| compound | symmetry | theory | static dielectric constant ε0 |
|---|---|---|---|
| Ag2HfGeO5 | Pna21, #33 | ML-r2SCAN+rVV10 | 16 |
| ordered CaZr0.5Ti0.5S3 | Pnma, #62 | ML-r2SCAN meta-GGA | 68 |
| potassium zinc oxide (K2ZnO2) | Ibam, #72 | ML-r2SCAN meta-GGA | 10 |
| C17H20F2N4O3S | P1 | ML-r2SCAN and r2SCAN+rVV10 | 3.8 |